Ni42Ti41B11P6 metallic glass by ML-r2SCAN (remark: a learned potential made the glass) => dens. 6.28 g cm⁻³
a-Si0.62Y0.38O0.91N0.6 by ML-r2SCAN+rVV10 (remark: a learned potential made the glass) => dens. 3.83 g cm⁻³
amorphous Te51Si49 oxide by ML-r2SCAN+rVV10 (remark: a learned potential made the glass) => dens. 4.15 g cm⁻³
a-Si55Se27Ga12P6 by ML-r2SCAN+rVV10 (remark: a learned potential made the glass) => dens. 3.57 g cm⁻³
amorphous Ge37Se56Te7 by ML-r2SCAN+rVV10 (remark: a learned potential made the glass) => dens. 4.45 g cm⁻³
a-Bi2O3-ZrO2 (molar ratio 88.7:11.3) by ML-r2SCAN+rVV10 (remark: a learned potential made the glass) => dens. 8.17 g cm⁻³
amorphous Al46Ba39Hf15 oxide by ML-r2SCAN+rVV10 (remark: a learned potential made the glass) => dens. 5.03 g cm⁻³
amorphous Ge15As14S41Te30 by ML-r2SCAN+rVV10 (remark: a learned potential made the glass) => dens. 3.99 g cm⁻³
W79Ca21 metallic glass by ML-r2SCAN (remark: a learned potential made the glass) => dens. 12.06 g cm⁻³
amorphous Al78B22 oxynitride with 36% N by ML-r2SCAN+rVV10 (remark: a learned potential made the glass) => dens. 2.90 g cm⁻³
a-Al66Se34 by ML-r2SCAN+rVV10 (remark: a learned potential made the glass) => dens. 3.36 g cm⁻³
a-P2O5 by ML-r2SCAN+rVV10 (remark: a learned potential made the glass) => dens. 2.58 g cm⁻³
a-In2O3-Ga2O3-La2O3 (molar ratio 50:26:24) by ML-r2SCAN+rVV10 (remark: a learned potential made the glass) => dens. 6.30 g cm⁻³
amorphous Ti79Te21 oxide by ML-r2SCAN+rVV10 (remark: a learned potential made the glass) => dens. 4.31 g cm⁻³
amorphous Ge5Se88S7 by ML-r2SCAN+rVV10 (remark: a learned potential made the glass) => dens. 4.04 g cm⁻³
a-SiO2-Al2O3-B2O3 (molar ratio 87.6:7.9:4.5) by ML-r2SCAN+rVV10 (remark: a learned potential made the glass) => dens. 2.24 g cm⁻³
a-Ge74Se14Sb12 by ML-r2SCAN+rVV10 (remark: a learned potential made the glass) => dens. 5.28 g cm⁻³
a-Al0.45Hf0.32Y0.23O1.45N0.14 by ML-r2SCAN+rVV10 (remark: a learned potential made the glass) => dens. 6.01 g cm⁻³
Fe85B11P4 metallic glass by ML-r2SCAN (remark: a learned potential made the glass) => dens. 7.37 g cm⁻³
Fe66W34 metallic glass by ML-r2SCAN (remark: a learned potential made the glass) => dens. 12.52 g cm⁻³
a-ZrO2-SiO2-Y2O3-La2O3 (molar ratio 59.3:24.4:9.3:7) by ML-r2SCAN+rVV10 (remark: a learned potential made the glass) => dens. 4.97 g cm⁻³
a-GeO2-Nb2O5-TiO2 (molar ratio 68.2:13.6:18.2) by ML-r2SCAN+rVV10 (remark: a learned potential made the glass) => dens. 3.81 g cm⁻³
a-SiO2-Al2O3-ZnO (molar ratio 71.8:10.5:17.7) by ML-r2SCAN+rVV10 (remark: a learned potential made the glass) => dens. 2.68 g cm⁻³
a-Se65Ga22As13 by ML-r2SCAN+rVV10 (remark: a learned potential made the glass) => dens. 4.54 g cm⁻³